Within ML-r2SCAN+rVV10, Sb8Sr4Zn3 (space group I-42m) is found to have a predicted band-gap energy of 0.0 eV.
CaGa8Ni4 (space group Cm) was studied in ML-r2SCAN, where its predicted band-gap energy equals 0.0 eV.